Estimated by a model fitted to DFT

Crystal, Theory, Remark, Work of separation [J/m²]
P63/mmc SrAgP(10-14) on Pm-3m RbCaF3(100), ML-estimated r2SCAN+rVV10, -, 0.9
tetragonal CoPt(001) on a tetragonal BaMoO4(112) substrate, ML-estimated r2SCAN+rVV10, this method failed a lab check: work of separation, 1.1
orthorhombic V3B4(001) on an α-GaGeTe(0001) substrate, ML-estimated r2SCAN+rVV10, this method failed a lab check: work of separation, 1.6
α-Th(100) on a cubic TmMg(100) substrate, ML-estimated r2SCAN+rVV10, -, 2.1
hexagonal YCu5(0001) on a cubic SrPd2(111) substrate, ML-estimated r2SCAN+rVV10, -, 2.3
P63/mmc Er(0001) on Cmcm TiSi2(010), ML-estimated r2SCAN+rVV10, -, 3.7
rhombohedral InF3(0001) on a monoclinic HfS3(001) substrate, ML-estimated r2SCAN+rVV10, -, 0.3
CsCl-type TbZn(110) on an orthorhombic BaPbO3(001) substrate, ML-estimated r2SCAN+rVV10, this method failed a lab check: work of separation, 3.8
orthorhombic Ni3B(001) on a hexagonal ZrNi3(10-10) substrate, ML-estimated r2SCAN+rVV10, -, 4.4
P63/mmc Ti3AlC2(0001) on R-3m GaGeTe(0001), ML-estimated r2SCAN+rVV10, this method failed a lab check: work of separation, 1.6
B2 ErMg(100) on a monoclinic TaSb2(10-1) substrate, ML-estimated r2SCAN+rVV10, -, 2.5
Pnma NiGe(101) on P63/mcm Hf5Ge3(10-11), ML-estimated r2SCAN+rVV10, -, 3.4
TiSi-terminated Mn5Si3-type Ti5Si3(0001) covered by La(001), ML-estimated r2SCAN+rVV10, "this method has passed no lab check, and failed one on pairs that react", 2.6
α-W(110) on a rhombohedral NaLuS2(10-14) substrate, ML-estimated r2SCAN+rVV10, this method failed a lab check: work of separation, 1.3
trigonal Sc2C(0001) on a tetragonal CdGeAs2(101) substrate, ML-estimated r2SCAN+rVV10, this method failed a lab check: work of separation, 2.1
rutile IrO2(100) on an orthorhombic ScGe(001) substrate, ML-estimated r2SCAN+rVV10, -, 4.3